Ba3MgTa2O9 [P-3m1] was studied in ML-r2SCAN, where its ZPVE equals 57.8 meV per atom.